Estimates from a network trained on simulations for known or invented materials (not simulated directly)

Task: estimate the ML-DFT-r2SCAN result for a-Fe₀.₄₈B₀.₂₉Co₀.₁₆Zr₀.₀₇ (remark: a learned potential made the glass).
Answer: volumetric mass density 7.27 g/cm^3